Every entry in this file is a machine-learned estimate of what the listed functional would return, not a calculated or measured result. Some random noise has been added.

As for a film of In(101) on β-gallia-structured Al2O3(100) with N impurities at 1.2e15 cm⁻² at the interface (remark: not checked against measurements), the film-substrate work of separation (including relaxation, with the impurity remaining on the surface where it is more stable) with surrogate r²SCAN comes out at 0.0 J/m^2.
Property: work of separation (relaxed, with the impurity staying on whichever surface gives the lower energy); system: Zn(0001) in contact with LaScO3(100) across an interface containing B at a dose of 7.3e14 cm^-2 (remark: not checked against measurements); surrogate r²SCAN value: 0.8 J/m^2.
In the surrogate r²SCAN description of C-ended WC(0001) covered first with a sheet density of 6.8e14 F atoms per cm² and then with Cu(001) (remark: not checked against measurements), the relaxed work of separation (impurity left on the energetically preferred surface) is 1.3 J/m^2.
Estimated work of separation after relaxation for Al3Sc(111) on TiSi(001) with 9.9 N atoms per square nanometre trapped beneath the film (remark: not checked against measurements) (surrogate r²SCAN): 1.4 J/m^2.
With the surrogate r2SCAN+rVV10 functional, the work of separation (relaxed separated slabs minus the joined interface, per unit area, with the impurity on its preferred side) for Sn(100) on NbN(001) with S at 1.20 monolayer coverage between them (remark: this method has passed no lab check, and failed one on pairs that react) works out to 0.4 J/m^2.
